{"compound": "C₃₀H₂₂N₂", "space_group": "P4bm, No. 100", "method": "ML-HSE06", "ε∞": 3.0}
{"compound": "Ca₂GeMnO₅", "space_group": "Ima2, No. 46", "method": "ML-HSE06, on the structure from r²SCAN+U", "ε∞": 3.5}
{"compound": "B₂HgMoO₇", "space_group": "C2/m, No. 12", "method": "ML-B3LYP", "ε∞": 3.6}
{"compound": "Ba₂BiSbSe₆", "space_group": "C2/m, No. 12", "method": "ML-r2SCAN", "ε∞": 11}